A fitted model's guesses for real and hypothetical materials

[ML-DFT (r2SCAN)] InPoCd in P-62m: Drude plasma energy ħΩ_p = 3.0 eV
[ML-DFT (r2SCAN)] Sc4LaTe6 in No. 63: average linear thermal expansivity at T = 300 K = 14 ppm/°C
[ML-r2SCAN+U+rVV10 and HSE06] TiSe2O4·2H2O in C2/c: low-frequency dielectric constant = 11
[an ML model of a dielectric-dependent hybrid with spin–orbit coupling] KNbO3/Sr0.5Ba0.5ZrO3 heterostructure on CaZrO3(001) (remark: this method failed a lab check): ΔE_v (KNbO3 relative to Ba0.5Sr0.5ZrO3) = 0.5 eV
[ML-DFT (r2SCAN)] BiAg2NdO2Se2 in No. 99 (remark: without LO-TO splitting): highest Γ-point phonon frequency = 446 1/cm
[ML-r2SCAN with HSE06's shift] amorphous B2O3–Y2O3 (82 mol% B2O3, 18 mol% Y2O3) (remark: a learned potential made the glass; this method failed a lab check): predicted E_g (Tauc) = 7.0 eV
[ML-DFT (r2SCAN)] Pd, cobalt dissolved at low concentration: enthalpy of dissolution of the solute from its elemental form = -0.1 eV
[ML-r2SCAN+rVV10 with HSE06 band edges] hexagonal MoTe2(0001) covered by cubic CaF2(111), lattice match 2: ΔE_v (CaF2 relative to MoTe2) = -4.6 eV
[ML-hybrid DFT (HSE06)] amorphous Se70Ga30 (remark: a learned potential made the glass): predicted bandgap without tail states = 2.0 eV
[ML-DFT (r2SCAN)] Ba3Ni/a-HfO2 stack (remark: a learned potential made the glass; this method failed a lab check): effective workfunction Φ_eff = 3.2 eV
[ML-DFT (r2SCAN)] TaSr in No. 225, neutral Sr vacancy defect, Sr-rich: ΔE_f = 1.2 eV
[ML-DFT (r2SCAN)] litidionite (CuNaKSi4O10): high-frequency dielectric constant = 2.6